Machine-learning estimates for materials that may not exist (not calculations):

With ML-r²SCAN shifted to the HSE06 gap, we obtain for CaGa2MoO6 (space group Pmna, No. 53) a Abbe number of 17.6.